Learned estimates of DFT results for possibly hypothetical materials (not calculations).

Calculations on monoclinic DyO2H2Br [P2_1/m, monoclinic] with ML-r2SCAN meta-GGA yield a hole mass of 1.21 m_e. Calculations on WFeAu [Pmm2] with ML-r2SCAN meta-GGA yield an energy of formation of 0.21 eV/atom. Calculations on amorphous SiO2/HfO2 with an oxide layer of 50% Be and 50% P with ML-r2SCAN meta-GGA (remark: a learned potential made the glass; this method failed a lab check; the HfO2 is largely crystalline) yield a threshold shift of -0.133 V. With ML-HSE06 hybrid DFT, we obtain for amorphous germanium strontium tantalum oxynitride (Sr/(Ge+Sr+Ta) = 0.12, Ta/(Ge+Sr+Ta) = 0.09, N/(N+O) = 0.21) (remark: a learned potential made the glass) an estimated gap with tail states of 3.69 eV. Calculations on cubic RhSn7ZnNb8 [F-43m, cubic] with ML-r2SCAN meta-GGA yield a mean linear thermal expansion at 300 K of 7.8 ppm/K. Calculations on a-Si0.65B0.19Al0.16O1.825 with ML-r2SCAN meta-GGA (remark: a learned potential made the glass) yield a static dielectric constant of 4.07. With ML-r2SCAN meta-GGA, we obtain for monoclinic NbAlCaO5 [C2/c, monoclinic] a mean electron mass of 1.46 m_e. With ML-r2SCAN meta-GGA, we obtain for rhombohedral CuAg6F12 [R-3, rhombohedral] (remark: without LO-TO splitting) a top optical phonon of 470 cm-1. With ML-r2SCAN with HSE06 band edges, we obtain for a substitutional Mg impurity at the Al site (Mg_Al) in cubic AlGa7P8 [F-43m, cubic] (in the growth limit that most favours this defect) (remark: further charges may be stable) a formation energy with Fermi level in mid gap of 0.49 eV. With ML-r2SCAN meta-GGA, we obtain for orthorhombic SnNbMg14 [Amm2, orthorhombic] a shear modulus of 23.3 GPa. With ML-r2SCAN meta-GGA, we obtain for the (001) surface of LiHgZn3InS6 [Pm] a surface energy of 0.44 J/m2. Calculations on rhombohedral PtLi6Na2O6 [R-3, rhombohedral] with ML-r2SCAN meta-GGA yield an electronic permittivity of 3.59. With ML-r2SCAN+U, we obtain for the (10-1) surface of NiGeRh2O6 [P21/c] an ionization energy of 5.56 eV. With ML-r2SCAN+rVV10 with HSE06 band edges, we obtain for Fm-3m Ag(111) on P-31m SrSb2O6(11-20) (remark: this method failed a lab check) an electron barrier of 1.63 eV. With ML-HSE06 hybrid DFT, we obtain for rhombohedral C9H12F9OP [R3c, rhombohedral] an electronic permittivity of 2.10. With ML-r2SCAN meta-GGA, we obtain for tetragonal Pt2Zr2Sc [P4/mbm, tetragonal] a bulk modulus of 146 GPa. With ML-r2SCAN meta-GGA, we obtain for hexagonal Pt3TiBaO9 [P-6c2, hexagonal] a hole mass of 3.7 m_e. With ML-r2SCAN meta-GGA, we obtain for tetragonal InRu2Nb5 [I4/mcm, tetragonal] a bulk modulus of 195 GPa. With ML-r2SCAN meta-GGA, we obtain for Cl2ZnAl3 [P63/mmc] a shear modulus of 12.2 GPa. Calculations on Zr3Au on Si(110), with segregated Mg with ML-r2SCAN with HSE06 band edges (remark: this method failed a lab check) yield an electron barrier of 0.34 eV. Calculations on a WSe2 monolayer channel with an a-BYO3 dielectric with ML-r2SCAN with hybrid band edges (remark: a learned potential made the glass; this method failed a lab check) yield an electron barrier of 2.47 eV. With an ML model of a dielectric-dependent hybrid with spin–orbit coupling, we obtain for K0.5Ag0.5TaO3/SrHfO3 on Sr0.5Pb0.5TiO3(001) (remark: this method failed a lab check) a hole barrier from the first layer into the second of 0.59 eV. Calculations on the Zr (10-10)/SnF4 (001) contact with ML-r2SCAN+rVV10 with HSE06 band edges (remark: this method failed a lab check) yield an electron barrier of -0.05 eV. With ML-r2SCAN meta-GGA, we obtain for Ta3Ca on amorphous HfO2 (remark: a learned potential made the glass; this method failed a lab check) an effective work function of 3.27 eV. With ML-r2SCAN with hybrid band edges, we obtain for amorphous Dy1O1.09N0.27 on Si (remark: a learned potential made the glass; this method failed a lab check; 4f levels left out) an electron barrier of 1.19 eV. With ML-r2SCAN meta-GGA, we obtain for a-Hf0.75Pb0.25O1.75 (remark: a learned potential made the glass) a static dielectric constant of 20.6. Calculations on tetragonal In8CuSr2 [P4/mmm, tetragonal] with ML-r2SCAN meta-GGA yield an estimated band gap of 0.00 eV. Calculations on AlSb7(PO4)8 [Cm] with ML-G0W0 with spin-orbit coupling yield an estimated band gap of 6.00 eV. Calculations on the corundum-structured Al2O3 (11−20)/Cd (0001) interface with ML-r2SCAN+rVV10 (remark: this method failed a lab check) yield a work of separation of 0.55 J/m². Calculations on Sr4Th8S15O5 [R-3m] with ML-HSE06 hybrid DFT yield an estimated band gap of 2.82 eV. With ML-r2SCAN meta-GGA, we obtain for SiO2/HfO2 (amorphous, oxide dipole layer with Sm/Tl = 75/25) (remark: a learned potential made the glass; this method failed a lab check; the HfO2 is largely crystalline) a threshold shift of -0.670 V. With ML-r2SCAN+rVV10, we obtain for monolayer α-In2Se3 (octahedral In down) on IrO2(110) a unrelaxed work of separation of 0.96 J/m².